Surrogate-model predictions for real and hypothetical materials (not first-principles results).

| crystal | functional | remark | work of separation [J/m²] |
|---|---|---|---|
| lithium(110)/Mo-terminated strontium molybdate(IV) (001) (cubic perovskite type) interface | ML-r2SCAN+rVV10 | this method failed a lab check | 2.14 |
| rhodium(001)/calcium molybdate (112) (scheelite type) interface | ML-r2SCAN+rVV10 | this method failed a lab check | 1.05 |
| nickel monoaluminide (110)/tin dioxide (110) (rutile type) interface | ML-r2SCAN+rVV10 | this method failed a lab check | 1.79 |
| palladium(111)/O-terminated PtCoO2(0001) (delafossite type) interface | ML-r2SCAN+rVV10 | this method failed a lab check | 2.77 |
| tungsten(110)/lanthanum scandate (010) (orthorhombic perovskite type) interface | ML-r2SCAN+rVV10 | this method failed a lab check | 1.84 |
| iridium(001)/lanthanum hexaboride (111) (calcium hexaboride type) interface | ML-r2SCAN+rVV10 | this method failed a lab check | 3.77 |
| bismuth(0001)/C-terminated Ti3AlC(111) (antiperovskite type) interface | ML-r2SCAN+rVV10 | this method failed a lab check | 1.26 |
| calcium(001)/lanthanum scandate (001) (orthorhombic perovskite type) interface | ML-r2SCAN+rVV10 | this method failed a lab check | 1.13 |
| ruthenium aluminide (110)/tantalum(V) nitride (110) (pseudobrookite type) interface | ML-r2SCAN+rVV10 | this method failed a lab check | 2.15 |
| vanadium(110)/titanium disilicide (010) (C54 structure) interface | ML-r2SCAN+rVV10 | this method failed a lab check | 4.48 |
| osmium(0001)/TaN-terminated ditantalum nitride (10−11) (ε-Fe2N type) interface | ML-r2SCAN+rVV10 | this method failed a lab check | 3.72 |
| NiAl(110) on PtSi(111) (MnP structure) | ML-r2SCAN+rVV10 | this method failed a lab check | 2.68 |
| ruthenium(0001)/TiO2-terminated barium titanate (001) (cubic perovskite type) interface | ML-r2SCAN+rVV10 | this method failed a lab check | 2.10 |
| tin(100)/silicon nitride (0001) (α-silicon nitride structure) interface | ML-r2SCAN+rVV10 | this method failed a lab check | 0.92 |
| nickel(001)/B-terminated zirconium diboride (0001) (aluminium diboride type) interface | ML-r2SCAN+rVV10 | this method failed a lab check | 5.64 |
| CuZn(110)/calcium carbonate (10−14) (calcite type) interface | ML-r2SCAN+rVV10 | this method failed a lab check | 0.52 |
| cadmium(0001)/sodium fluoride (001) (rock salt type) interface | ML-r2SCAN+rVV10 | this method failed a lab check | 0.30 |
| cobalt(0001)/vanadium carbide (110) (rock salt type) interface | ML-r2SCAN+rVV10 | this method failed a lab check | 4.72 |
| Ti(0001) on Si-ended La2SiO5(010) (X1 oxyorthosilicate structure) | ML-r2SCAN+rVV10 | this method failed a lab check | 1.87 |
| iridium(111)/dimolybdenum carbide (101) (ζ-Fe2N type) interface | ML-r2SCAN+rVV10 | this method failed a lab check | 4.45 |
| platinum(111)/TaN-terminated ditantalum nitride (11−21) (ε-Fe2N type) interface | ML-r2SCAN+rVV10 | this method failed a lab check | 5.05 |
| Ir(001) on Ti2N(101) (anti-rutile structure) | ML-r2SCAN+rVV10 | this method failed a lab check | 4.89 |
| indium(101)/tantalum(V) nitride (110) (pseudobrookite type) interface | ML-r2SCAN+rVV10 | this method failed a lab check | 0.85 |
| gold(111)/PdCoO2(01−12) (delafossite type) interface | ML-r2SCAN+rVV10 | this method failed a lab check | 1.44 |